Estimates, from a fitted model

# ML-estimated enthalpy of formation [eV/atom]; ML-estimated average volume per atom [Å³]; ML-estimated highest phonon frequency [cm⁻¹]; ML-estimated Debye temperature Θ_D [K]; ML-estimated point of fusion [kelvin]
I3N = 0.35 36.8 790 100 306
F4INaO = -1.81 15.64 720 220 508
Be2In3I9Cl4 = -0.85 37.0 600 110 517
NbAl0.63Cu1.37 = -0.23 14.38 380 360 1478
FeAg = 0.25 14.88 230 280 1327
Hg5Cl0.1Br1.9O4 = -0.53 19.70 550 140 839
Lu3Tl5 = -0.37 24.8 120 140 1258
Rb2N3 = -0.13 23.0 2000 190 632
Mg5Ge3 = -0.32 21.4 270 440 1283
Hg(BF4)F (C2/c) = -2.41 13.19 1100 180 500
LaC5 = -0.15 11.60 1600 470 2428
Ba3ZrP2O10 = -3.35 15.36 1100 390 2053
CdRu = 0.20 16.75 210 290 1434
NaRh = 0.10 18.32 280 260 1034
SrSiS3 = -1.58 23.8 600 290 1282
PrSn3RhWO9 = -2.11 14.83 850 320 1468
Hg2Hf7O16 = -3.27 12.36 800 370 2051
PrYO3 (Pnma, orthorhombic) = -3.84 14.77 600 450 2438
Cd4Te3S = -0.56 31.0 270 170 1319
BaMg = -0.09 41.3 160 170 909
Hg0.7285F0.2055Ba2CuO4.11 = -1.95 17.21 680 270 1508
LiEuO2 = -2.95 12.55 540 390 1915
AlNi2Fe = -0.34 11.94 310 390 1554
K3CrCl6 = -1.94 27.6 330 210 897